According to ML-r²SCAN+rVV10 with HSE06 band edges, Y3Ge5(011) on top of rubidium chloride (100) (remark: this method failed a lab check) has an electron barrier height of 1.75 eV. According to ML-r²SCAN+rVV10 with HSE06 band edges, WSSe monolayer (S side down) on a Nb2CS2 electrode (remark: this method failed a lab check) has an electron barrier height of 1.51 eV. According to ML-r²SCAN+rVV10, P63/mmc Tb(0001) on P63/mmc Ti2AlN(0001), fit 2 (remark: this method failed a lab check) has an ideal work of separation (W_sep) of 3.27 J m⁻². At the ML-hybrid DFT (HSE06) level, N on O's site in GdLuSiO5 in P-6 (remark: further charges may be stable) shows a trap level Et − Ev (+/0) of 1.33 eV.